Surrogate-model predictions

At the ML-predicted r2SCAN+rVV10 level, YSi2(001) (I41/amd)/Zn2SnO4(001) (Imma) [spinel (100)] (remark: this method failed a lab check: work of separation) shows a work of separation of 1.8 J/m².
At the ML-predicted r2SCAN+rVV10 level, BaO(100) (Fm-3m)/CdO(100) (Fm-3m) shows a work of separation of 0.7 J/m².
At the ML-predicted r2SCAN+rVV10 level, TiO2(110) (P42/mnm)/Ba2ZrO4(110) (I4/mmm) shows a work of separation of 1.6 J/m².
At the ML-predicted r2SCAN+rVV10 level, BeS(110) (F-43m)/SiC2N4(110) (Pn-3m) shows a work of separation of 0.4 J/m².
At the ML-predicted r2SCAN+rVV10 level, CaCl2(110) (Pnnm)/Cu2HgGeS4(001) (I-42m) shows a work of separation of 0.3 J/m².
At the ML-predicted r2SCAN+rVV10 level, Nb(110) (Im-3m)/K2MgH4(001) (I4/mmm) (remark: this method failed a lab check: work of separation) shows a work of separation of 0.5 J/m².
At the ML-predicted r2SCAN+rVV10 level, NiMnSb(111) (F-43m)/Ba2ZnBi2(110) (Ibam) (remark: this method failed a lab check: work of separation) shows a work of separation of 1.1 J/m².
According to ML-predicted r2SCAN+rVV10, Pa(110) (I4/mmm)/Ta(100) (Im-3m) has a work of separation of 4 J/m².
At the ML-predicted r2SCAN+rVV10 level, P6/mmm LaGa2(0001) on P6/mmm AlB2(0001) shows a work of separation of 3.1 J/m².
According to ML-predicted r2SCAN+rVV10, V(111) (Im-3m)/TaON(100) (P21/c) (remark: this method failed a lab check: work of separation) has a work of separation of 3 J/m².
According to ML-predicted r2SCAN+rVV10, CoSi2(111) (Fm-3m)/LuPd(110) (Pm-3m) has a work of separation of 3.1 J/m².
At the ML-predicted r2SCAN+rVV10 level, ZrSe3(001) (P21/m)/LiTaO3(11-20) (R3c) shows a work of separation of 0.3 J/m².
At the ML-predicted r2SCAN+rVV10 level, P63mc AlN(10-10) on P-4m2 Ga2AsP(100) [zincblende (110)] shows a work of separation of 1.2 J/m².
According to ML-predicted r2SCAN+rVV10, a Cr(110) coating on ilmenite-structured MgTiO3(0001) (remark: this method failed a lab check: a work of adhesion's change between two substrates) has a work of separation of 1 J/m².
At the ML-predicted r2SCAN+rVV10 level, Pnma GeSe(100) on P42/mnm MgF2(101) shows a work of separation of 0.3 J/m².
According to ML-predicted r2SCAN+rVV10, Dy(0001) (P63/mmc)/YB2(10-11) (P6/mmm) has a work of separation of 2.6 J/m².
According to ML-predicted r2SCAN+rVV10, Ta(110) (Im-3m)/MgTe(11-20) (P63mc) (remark: this method failed a lab check: work of separation) has a work of separation of 1.6 J/m².
According to ML-predicted r2SCAN+rVV10, P63/mmc Be(10-10) on P21/m V2O5(001) (remark: this method failed a lab check: work of separation) has a work of separation of 1.9 J/m².
According to ML-predicted r2SCAN+rVV10, Nb3Ge(100) (Pm-3n)/SrCl2(110) (Fm-3m) (remark: this method failed a lab check: work of separation) has a work of separation of 0.8 J/m².
According to ML-predicted r2SCAN+rVV10, YB2(10-11) (P6/mmm)/CoGa(110) (Pm-3m) has a work of separation of 2.6 J/m².
At the ML-predicted r2SCAN+rVV10 level, an Al(111) coating on molybdenum disilicide-structured WSi2(110) (remark: this method has passed no lab check, and failed one on pairs that react) shows a work of separation of 2.8 J/m².
At the ML-predicted r2SCAN+rVV10 level, Cmcm YSi(001) on P42/mnm TaO2(100) shows a work of separation of 1.3 J/m².
According to ML-predicted r2SCAN+rVV10, ZnCO3(10-14) (R-3c)/Ca2Si(001) (Pnma) has a work of separation of 1.5 J/m².
According to ML-predicted r2SCAN+rVV10, SrTiO3(110) (Pm-3m)/Rb2O(110) (Fm-3m) has a work of separation of 0.7 J/m².